Values estimated by a neural network (not first-principles results)

ML-r2SCAN gives TaCrCu2Al2 (Amm2) an ε_2^inter(1 eV) of 45.0. ML-HSE06 + spin-orbit coupling gives the Zn0.5625Cd0.4375S0.75Te0.25/In0.375Al0.625P heterojunction, coherently strained to (001)-oriented AlAs an estimated band gap of the first layer of 1.74 eV.